RhInSiTe4 (I-4) / ML-r2SCAN+rVV10 / elastic tensor component C13: 27 GPa
CeAlCBrN3 (P21/m) / ML-r2SCAN meta-GGA / elastic tensor component C13: 40 GPa
Li2BaHg2Ge2 (R-3m) / ML-r2SCAN meta-GGA / elastic tensor component C13: 18 GPa
NbInSb (P4/nmm) / ML-r2SCAN meta-GGA / elastic tensor component C13: 56 GPa
Y3ZrZn3InSn6Bi2 (P4/mmm) / ML-r2SCAN+rVV10 / elastic tensor component C13: 48 GPa
LaPd2InAs (P4/nmm) / ML-r2SCAN meta-GGA / elastic tensor component C13: 92 GPa
Mg2CrSbO6 (P2_1/c) / ML-r2SCAN+U / elastic tensor component C13: 118 GPa
Mn6V3Os6Pd4Pt (P-4) / ML-r2SCAN meta-GGA / elastic tensor component C13: 169 GPa
CaCu5-type SrPt5 / ML-r2SCAN meta-GGA / elastic tensor component C13: 121 GPa
MnNbTe4 (P2/m) / ML-r2SCAN+rVV10 / elastic tensor component C13: 18 GPa
InSnAsO6 (P4_2nm) / ML-r2SCAN+U and HSE06 / elastic tensor component C13: 144 GPa
Ti2BiAs (P6_3/mmc) / ML-r2SCAN meta-GGA / elastic tensor component C13: 78 GPa
Fe2CuPt3O10 (C2) / ML-r2SCAN+U+rVV10 / elastic tensor component C13: 136 GPa
La2Cu4ZnAs3 (P-4m2) / ML-r2SCAN meta-GGA / elastic tensor component C13: 77 GPa
Sr2PtSN (P4/mmm) / ML-r2SCAN meta-GGA / elastic tensor component C13: 30 GPa
Sn9H6S2 (P-1) / ML-r2SCAN+rVV10 / elastic tensor component C13: 11 GPa
GdSO4Cl (P-1) / ML-r2SCAN meta-GGA / elastic tensor component C13: 39 GPa
Pu4CAs2N (P4/n) / ML-r2SCAN meta-GGA / elastic tensor component C13: 51 GPa
CuGaTeSe (R3m) / ML-r2SCAN+rVV10 / elastic tensor component C13: 36 GPa
OsGa (C2/m) / ML-r2SCAN meta-GGA / elastic tensor component C13: 149 GPa
Ca2RuSnO6 (C2/m) / ML-r2SCAN meta-GGA / elastic tensor component C13: 127 GPa
Zr2NiPt (P21/m) / ML-r2SCAN meta-GGA / elastic tensor component C13: 129 GPa
Zr3RhIrIn3 (P-6) / ML-r2SCAN meta-GGA / elastic tensor component C13: 97 GPa
Y2In3Cu5Pd10 (Cmm2) / ML-r2SCAN meta-GGA / elastic tensor component C13: 111 GPa